Machine-learning estimates, not calculations

cubic Ni₃Ge(111)/cubic YZn(100) by surrogate r2SCAN+rVV10 -> interface separation energy 3.37 J/m2
cubic ScSe(100)/rock-salt PaAs(100) by surrogate r2SCAN+rVV10 -> interface separation energy 0.94 J/m2